Learned estimates of DFT results for materials that may not exist (not simulated directly)

Crystal  Space group  Case  Method  Remark  Result
a-Al₂₉.₄Ge₈.₈O₆₁.₈  -  -  ML-DFT-r2SCAN  a learned potential made the glass  static dielectric constant ε0 8.9
SrCaSe2  R-3m  -  ML-r2SCAN and r2SCAN+rVV10  -  high-frequency dielectric constant ε∞ 4.90
a-Al₂O₃ with a largely disordered Sr₃Lu overlayer  -  -  ML-DFT-r2SCAN  a learned potential made the glass  unrelaxed work of separation 3.38 J/m2
a-HfSiO₄ with a largely disordered Y₃Ru overlayer  -  -  ML-DFT-r2SCAN  a learned potential made the glass  unrelaxed work of separation 3.45 J/m2
orthorhombic MgSiSbP  I2₁2₁2₁  (103) slab  ML-DFT-r2SCAN  -  surface energy γ 0.69 J/m2
monoclinic SnCdCu₂Se₂S₂  C2  N atom occupying a Se lattice site  ML-DD-RSH-CAM  further charges may be stable  ε(0/−1) − Ev 0.79 eV
NdBi2TiNbO9  P21  -  ML-PBEsol+U  without LO-TO splitting  highest Γ-point phonon frequency 847 cm^-1
monoclinic VPdSe₂  C2/m  (10-1) slab  ML-DFT-r2SCAN  -  E_vac − EF 5.18 eV